Surrogate-model predictions

According to ML-r²SCAN+rVV10, BiPO₄(101̄0) with a Pd₂Si(101̄0) overlayer (remark: this method failed a lab check: work of separation) has an interface separation energy of 1.07 J/m^2.